a-SiO2-GeO2-ZnO (22 mol% GeO2 and 10 mol% ZnO, balance SiO2) / ML-r2SCAN+rVV10 (remark: a learned potential made the glass) / formation energy -2.6 eV/atom
amorphous Sn40B27In21Zr12 oxide / ML-r2SCAN+rVV10 (remark: a learned potential made the glass) / formation energy -2.2 eV/atom
TiGe8(0001) surface in P-3m1 / ML-r²SCAN / surface energy 1.1 J/m²
ordered AlSb0.5As0.5 in I-42d / an ML model of an optimally tuned hybrid with spin-orbit coupling / estimated band gap 1.9 eV
YAl0.25In0.75O3/Ca0.5Pb0.5SnO3 on Sr0.5Pb0.5SnO3(001) / an ML model of a dielectric-dependent hybrid+SOC (remark: this method failed a lab check) / electron barrier from the first layer into the second -1.3 eV
YAg2Ga2(103) surface in I4/mmm / ML-PBEsol / surface energy 1.1 J/m²
KSmMo2O8 in I-4 / ML-r²SCAN / electronic permittivity 3.8
Be2ScRuO6 in Fm-3m / ML-r2SCAN+rVV10 / electron effective mass 1.0 electron masses
ZrSiC2 in Pna2_1, Si self-interstitial (Si_i) / ML-r2SCAN with HSE06 band edges (remark: further charges may be stable) / transition level above valence band (+1/0) 1.8 eV
Ir8Al8I in C2/m, (001) surface / ML-RPBE / adsorption energy of H by RPBE -0.1 eV
ordered AgIn0.5Al0.5O2 in P-3m1, Si incorporated on the In sublattice (Si_In) / ML-DD-RSH-CAM (remark: further charges may be stable) / transition level above valence band (+1/0) 2.7 eV
WMo14 in I4/m / ML-r2SCAN+rVV10 / formation energy 0.0 eV per atom
Hg2Mn3V(PO4)6 in P1 / ML-r2SCAN+U / shear modulus 38 GPa
MgCdSe2 in Pc / ML-r2SCAN+rVV10 / hole mass 1.1 m_e
PrPt2Si in Pnma / ML-r²SCAN / formation energy -1.2 eV per atom
TeIrSe2 in P3m1 / ML-r2SCAN+rVV10 / estimated band gap 0.0 eV